Estimates for ideal, clean interfaces

{"formula": "cubic YRh2(100)/orthorhombic BiCuS2(100) interface", "xc": "estimated r2SCAN+rVV10", "remark": "this method failed a lab check: work of separation", "work of separation [J/m2]": 2.33}
{"formula": "cubic LiZn(111)/cubic aluminum phosphide (111)A interface", "xc": "estimated r2SCAN+rVV10", "remark": "this method failed a lab check: work of separation", "work of separation [J/m2]": 1.47}
{"formula": "hexagonal zirconium(10-10)/cubic aluminum(100) interface", "xc": "estimated r2SCAN+rVV10", "work of separation [J/m2]": 3.4}
{"formula": "hexagonal tungsten carbide (10-11)/cubic copper(110) interface", "xc": "estimated r2SCAN+rVV10", "work of separation [J/m2]": 3.42}
{"formula": "orthorhombic calcium orthogermanate (100)/tetragonal barium ditelluride (112) interface", "xc": "estimated r2SCAN+rVV10", "work of separation [J/m2]": 1.04}
{"formula": "tetragonal VNi3(112)/tetragonal Ta3B2(110) interface", "xc": "estimated r2SCAN+rVV10", "work of separation [J/m2]": 5.16}
{"formula": "cubic ScPt(110)/monoclinic scandium disilicate (010) interface", "xc": "estimated r2SCAN+rVV10", "remark": "this method failed a lab check: work of separation", "work of separation [J/m2]": 1.56}
{"formula": "titanium disilicide (111) [Fddd]/cubic TmTl(100) interface", "xc": "estimated r2SCAN+rVV10", "work of separation [J/m2]": 2.92}
{"formula": "cubic copper(110)/cubic bismuth iridate (111) interface", "xc": "estimated r2SCAN+rVV10", "work of separation [J/m2]": 1.98}
{"formula": "cubic FeNi3(110)/orthorhombic zirconium monosilicide (010) interface", "xc": "estimated r2SCAN+rVV10", "work of separation [J/m2]": 3.91}
{"formula": "Pm-3m ErMg(110) on Pnma SrCaSn(100)", "xc": "estimated r2SCAN+rVV10", "remark": "this method failed a lab check: work of separation", "work of separation [J/m2]": 1.12}
{"formula": "cubic HfW2(100)/cubic platinum(111) interface", "xc": "estimated r2SCAN+rVV10", "work of separation [J/m2]": 6.35}
{"formula": "P63/mmc Nb2AlC(0001) on Fm-3m ZrB12(111)", "xc": "estimated r2SCAN+rVV10", "work of separation [J/m2]": 8.13}
{"formula": "titanium aluminide (101) deposited on K-terminated potassium magnesium fluoride (001)", "xc": "estimated r2SCAN+rVV10", "remark": "this method failed a lab check: a work of adhesion's change between two substrates", "work of separation [J/m2]": 0.36}
{"formula": "trigonal silica(10-11)/tetragonal copper gallium telluride (110) interface", "xc": "estimated r2SCAN+rVV10", "work of separation [J/m2]": 1.11}
{"formula": "cubic platinum(111)/rhombohedral RbTbSe2(0001) interface", "xc": "estimated r2SCAN+rVV10", "remark": "this method failed a lab check: work of separation", "work of separation [J/m2]": 0.6}
{"formula": "tetragonal diplatinum silicide (101)/orthorhombic Ru5Si3(010) interface", "xc": "estimated r2SCAN+rVV10", "work of separation [J/m2]": 3.06}
{"formula": "hexagonal thulium(10-11)/monoclinic Pt6Si5(001) interface", "xc": "estimated r2SCAN+rVV10", "work of separation [J/m2]": 4.27}
{"formula": "cubic tantalum(100)/orthorhombic yttrium fluoride (010) interface", "xc": "estimated r2SCAN+rVV10", "remark": "this method failed a lab check: work of separation", "work of separation [J/m2]": 0.87}
{"formula": "cubic YIr2(110)/monoclinic zirconium trisulfide (001) interface", "xc": "estimated r2SCAN+rVV10", "remark": "this method failed a lab check: work of separation", "work of separation [J/m2]": 2.23}
{"formula": "cubic Nb3Pt(110)/orthorhombic Gd3NbO7(100) interface", "xc": "estimated r2SCAN+rVV10", "remark": "this method failed a lab check: work of separation", "work of separation [J/m2]": 2.7}
{"formula": "orthorhombic copper germanium telluride (121)/hexagonal SrAg5(10-10) interface", "xc": "estimated r2SCAN+rVV10", "work of separation [J/m2]": 1.65}
{"formula": "cubic palladium diarsenide (111)/tetragonal lanthanum oxyfluoride (101) interface", "xc": "estimated r2SCAN+rVV10", "remark": "this method failed a lab check: work of separation", "work of separation [J/m2]": 1.06}
{"formula": "orthorhombic V3B4(001)/cubic lanthanum tristannide (100) interface", "xc": "estimated r2SCAN+rVV10", "work of separation [J/m2]": 3.26}
{"formula": "orthorhombic YGe(001)/tetragonal thallium indium ditelluride (110) interface", "xc": "estimated r2SCAN+rVV10", "remark": "this method failed a lab check: work of separation", "work of separation [J/m2]": 1.32}
{"formula": "orthorhombic dinickel silicide (100)/orthorhombic germanium selenide (100) interface", "xc": "estimated r2SCAN+rVV10", "remark": "this method failed a lab check: work of separation", "work of separation [J/m2]": 1.8}
{"formula": "orthorhombic palladium monosilicide (101)/cubic molybdenum(100) interface", "xc": "estimated r2SCAN+rVV10", "work of separation [J/m2]": 4.05}
{"formula": "Im-3m Ta(110) on I4/mcm Mo5Si3(110)", "xc": "estimated r2SCAN+rVV10", "work of separation [J/m2]": 4.63}
{"formula": "I4/m Ti5Te4(100) on Fm-3m DyH2(110)", "xc": "estimated r2SCAN+rVV10", "work of separation [J/m2]": 1}
{"formula": "rhombohedral PtCoO2(0001)/tetragonal ditantalum silicide (211) interface", "xc": "estimated r2SCAN+rVV10", "work of separation [J/m2]": 6.78}
{"formula": "cubic ZrRu(100)/cubic chromium(110) interface", "xc": "estimated r2SCAN+rVV10", "work of separation [J/m2]": 4.79}
{"formula": "cubic AuZn(100)/rhombohedral Ba3Nb2O8(0001) interface", "xc": "estimated r2SCAN+rVV10", "remark": "this method failed a lab check: work of separation", "work of separation [J/m2]": 0.49}